Estimated by a model fitted to DFT

At the ML-r2SCAN+rVV10 level, P6/mmm SrPd5(0001) on F-43m AlP(110) (remark: this method failed a lab check: work of separation) shows a work of separation of 2.55 J/m². According to ML-r2SCAN+rVV10, P6/mmm LaCu$_{2}$ (0001) with a Cmcm V$_{2}$B$_{3}$ (111) overlayer has a work of separation of 3.12 J/m². According to ML-r2SCAN+rVV10, I4/mmm Mn$_{2}$Au (001) with a P4/mmm CoPt (001) overlayer has a work of separation of 4.38 J/m². According to ML-r2SCAN+rVV10, Ce (001) on Mo-terminated MoB$_{2}$ (0001) (rhombohedral MoB$_{2}$ type) (remark: this method has passed no lab check, and failed one on pairs that react) has a work of separation of 3.22 J/m².